Estimated by a model fitted to DFT

ML-HSE06 gives an In atom occupying a Hf lattice site neighboring an O-site vacancy in ferroelectric orthorhombic hafnium dioxide (remark: shallow levels aren't counted) a trap level Et − Ev (+/2+) of 0.34 eV.